Learned estimates of DFT results for possibly hypothetical materials (not calculations)

According to ML-r²SCAN+rVV10 with HSE06 band edges, P63/mmc WS2(0001) on F-43m BeS(110) has a valence offset (film less substrate) of 1.7 eV. At the ML-HSE06 + SOC level, the CdSe/ZnₓMg₁₋ₓTe (x = 0.3125) heterojunction on InAs(110) (remark: this method failed a lab check) shows an electron barrier from the first layer into the second of 1.6 eV.